{"formula": "B₃HfTa", "sg": "Cmcm, no. 63", "xc": "ML-r2SCAN, from the Fermi surface", "mean plasma energy ħω_p [eV]": 4.20}